Estimates for ideal, clean interfaces

compound & method & remark & work of separation [J/m²] \\
\hline
Pnnm CrB$_{4}$(101) deposited on I4/mmm Sr$_{3}$Ti$_{2}$O$_{7}$(001) & ML-estimated r2SCAN+rVV10 & this method failed a lab check: work of separation & 0.96 \\
Cmce CoGe$_{2}$(110) deposited on P$\bar{6}$2m SrAs(10$\bar{1}$0) & ML-estimated r2SCAN+rVV10 & this method failed a lab check: work of separation & 1.72 \\
Pm$\bar{3}$m HfIr$_{3}$(100) deposited on F$\bar{4}$3m GaAs(100) & ML-estimated r2SCAN+rVV10 & this method failed a lab check: work of separation & 4.08 \\
Pm-3m HfIr3(100) on I-43d Y2C3(100) & ML-estimated r2SCAN+rVV10 & - & 3.83 \\
C2/m TaTe2(20-1) on Fd-3m HfMo2(100) & ML-estimated r2SCAN+rVV10 & - & 2.13 \\
Fm-3m PaN(111) on Fm-3m Mg2Sn(111) & ML-estimated r2SCAN+rVV10 & this method failed a lab check: work of separation & 1.69 \\
Fd$\bar{3}$m ZrMo$_{2}$(100) deposited on Pm$\bar{3}$m VRh$_{3}$(100) & ML-estimated r2SCAN+rVV10 & - & 5.24 \\
MgO(001) (rock salt type) covered by Os(0001) & ML-estimated r2SCAN+rVV10 & this method failed a lab check: a work of adhesion's change between two substrates & 0.99 \\
Immm Ti$_{3}$B$_{4}$(001) deposited on Fm$\bar{3}$m Ir$_{2}$P(110) & ML-estimated r2SCAN+rVV10 & - & 4.5 \\
Im$\bar{3}$m Ir$_{3}$Ge$_{7}$(110) deposited on I4/m Hf$_{5}$Te$_{4}$(100) & ML-estimated r2SCAN+rVV10 & - & 1.32 \\
Pa$\bar{3}$ PdAs$_{2}$(100) deposited on F$\bar{4}$3m TiNiSn(110) & ML-estimated r2SCAN+rVV10 & this method failed a lab check: work of separation & 2.58 \\
P6$_{3}$/mmc MoSe$_{2}$(0001) deposited on Pnma NdBO$_{3}$(011) & ML-estimated r2SCAN+rVV10 & - & 0.4 \\
C2/c LaNbO$_{4}$(110) deposited on Fm$\bar{3}$m Na$_{2}$O(111) & ML-estimated r2SCAN+rVV10 & - & 1.13 \\
I-42d MgGeP2(110) on I-42d ZnGeP2(101) & ML-estimated r2SCAN+rVV10 & - & 1.26 \\
V$_{2}$C(111) (ζ-Fe2N type) covered by Pb(111) & ML-estimated r2SCAN+rVV10 & this method has passed no lab check, and failed one on pairs that react & 2.05 \\
P2$_{1}$/c La$_{2}$SiO$_{5}$(010) deposited on Pm$\bar{3}$m Ca$_{3}$PN(110) & ML-estimated r2SCAN+rVV10 & - & 1.27 \\
ZrSiO$_{4}$(101) (zircon type) covered by Ga(010) & ML-estimated r2SCAN+rVV10 & this method failed a lab check: a work of adhesion's change between two substrates & 1.15 \\
Fm$\bar{3}$m CaF$_{2}$(110) deposited on Cmcm Sr$_{2}$Ta$_{2}$O$_{7}$(010) & ML-estimated r2SCAN+rVV10 & - & 1.43 \\
C2/m Hf$_{2}$Te(001) deposited on I4/mmm Rb$_{2}$HgO$_{2}$(001) & ML-estimated r2SCAN+rVV10 & this method failed a lab check: work of separation & 0.21 \\
Pm-3m HoMg(100) on Pnnm PtGe2(110) & ML-estimated r2SCAN+rVV10 & - & 3.07 \\
I4$_{1}$/amd Zr$_{9}$S$_{2}$(001) deposited on Ia$\bar{3}$ Lu$_{2}$O$_{3}$(100) & ML-estimated r2SCAN+rVV10 & this method failed a lab check: work of separation & 2.32 \\
BaO(110) (rock salt type) covered by CoAl(110) & ML-estimated r2SCAN+rVV10 & this method failed a lab check: a work of adhesion's change between two substrates & 1.14 \\
P213 RhSi(100) on I4/mmm Ba2ZnN2(001) & ML-estimated r2SCAN+rVV10 & this method failed a lab check: work of separation & 1.17 \\
I4$_{1}$md TaAs(001) deposited on Fm$\bar{3}$m Pd(111) & ML-estimated r2SCAN+rVV10 & - & 5.39 \\